Surrogate-model predictions (not calculations):

When antimony sesquioxide in P21/c, #14 (T = 300 K) is calculated with ML-r²SCAN, the median heat-carrier MFP is 18.1 nm.

We ran ML-r²SCAN+U on BiGaMg2O6 in P1, #1 (T = 300 K) and found that its median heat-carrier MFP is 69 nm.